ML-r²SCAN predicts that Rh dissolved in Mo at 650 K has a free energy of segregation to grain boundaries of -1.24 eV.
ML-r²SCAN gives Ir$_8$K$_{24}$O$_{33}$ in Cmm2 a predicted band gap of 0.23 eV.
ML-r²SCANh gives K$_2$Ga$_3$As$_3$PdS$_8$ in P$\bar{3}$1m (remark: without LO-TO splitting) a highest zone-center phonon frequency of 423 cm-1.
ML-r²SCAN+rVV10 predicts that Fm-3m Ir(100) on I-42d ZnCN2(110) (remark: this method failed a lab check) has a work of separation of 1.41 J/m².
ML-r²SCAN+rVV10 predicts that Rb5CdPbCl9 in P212121 has a hole mass of 6.1 m_e.
ML-PBEsol gives the (10$\bar{1}$3) facet of BeLa$_2$GeSiB in P6$_3$mc a surface energy of 1.39 J/m2.
ML-r²SCAN+rVV10 gives amorphous P$_{20.9}$B$_{12.8}$O$_{56.4}$N$_{10}$ (remark: a learned potential made the glass) a Young's modulus of 61 GPa.
ML-r²SCAN predicts that crystalline V$_3$OsC$_4$ on a-HfO$_2$ (remark: a learned potential made the glass; this method failed a lab check) has an effective work function of 4.52 eV.
ML-r²SCAN gives Pt$_7$SnCo$_7$Ga$_2$ in P1 a plasma frequency of 3.77 eV.
ML-r²SCAN and HSE06 predicts that Cs2K4Np3Tl3O15 in Pnma has an electronic permittivity of 3.67.
ML-r²SCAN+rVV10 gives In(101) on PbWO$_4$(001) (remark: this method failed a lab check) a work of separation of 0.39 J/m².
ML-r²SCAN predicts that the NiSb/InGaAs$_2$(001) interface has an interface energy of 0.86 J/m².